Surrogate-model predictions

a film of hexagonal GaN (11-20) on ferroelectric orthorhombic ZrO2 (210) was studied in estimated r2SCAN+rVV10, where its interfacial work of separation equals 1.6 J m-2. Within estimated r2SCAN+rVV10, a film of HfSi2 (010) on W2C (101) is found to have an interfacial work of separation of 4.9 J m-2.